Rough figures, taken from calculations and perturbed at random

Within approximate HSE06, the Sc_Al-N_i pair in wurtzite AlN is found to have a thermodynamic charge transition level (-1/-3) from the valence band of 4.69 eV.
Carbon substituting for oxygen next to indium on the gallium site in β-Ga2O3 was studied in approximate HSE06 (remark: C_O–In_Ga(+4) may not be converged), where its E(+4/+3) − E_VBM equals 1.97 eV.
Nitrogen at an oxygen site beside nitrogen at an oxygen site in monoclinic ZrO2 (space group P21/c) was studied in approximate HSE06, where its +1/-2 thermodynamic level (from VBM) equals 2.4 eV.
A Si_Hf substitution next to Ti at a Hf site in HfO2 (space group Pca21) was studied in approximate HSE06, where its energy of the -1/-2 transition above the valence band top equals 5.25 eV.
Bi on the Si sublattice as a nearest neighbour of Bi on the Si sublattice in diamond cubic Si (space group Fd-3m) was studied in approximate HSE06, where its (+1/0) level measured from the valence band maximum equals 1.25 eV.
A complex of La in place of one Al atom and substitutional Si on the Al sublattice in sapphire (Al2O3) was studied in approximate HSE06 (remark: some electrons of La_Al–Si_Al(-3) may be the host's own), where its -1/-3 ionization level above the VBM equals 7.24 eV.
Within approximate HSE06, one Sn atom in place of a host In atom as a nearest neighbour of N at a site normally held by O in bixbyite In2O3 (remark: N_O–Sn_In(+5) has rearranged away from the named sites; the host may rearrange around N_O–Sn_In(+5); N_O–Sn_In(+5) may not be converged; the host may rearrange around N_O–Sn_In(+3)) is found to have a transition level above valence band (+5/+3) of 1.14 eV.
Within approximate HSE06, Y replacing a Ge atom beside a Hf atom occupying a Ge site in α-quartz GeO2 (space group P3121) (remark: the host may rearrange around Hf_Ge–Y_Ge(+1); a lower state of Hf_Ge–Y_Ge(+1) may be missing; the host may rearrange around Hf_Ge–Y_Ge(+2)) is found to have a +2/+1 level relative to the VBM of 0.45 eV.
W on Mo's site next to interstitial H in bulk 2H-MoS2 was studied in approximate HSE06, where its energy of the +1/0 transition above the valence band top equals 0.2 eV.